1. AcHO [Pnma]: ML-DFT-HSE06 estimated band gap 4.31 eV
2. RaTl2Se2 [I4/mmm]: ML-DFT-HSE06 estimated band gap 1.38 eV
3. Mo2Zr12SrO13 [P6/mmm]: ML-DFT-HSE06 estimated band gap 0.00 eV
4. BiAuEuCa [F-43m]: ML-DFT-HSE06 estimated band gap 0.09 eV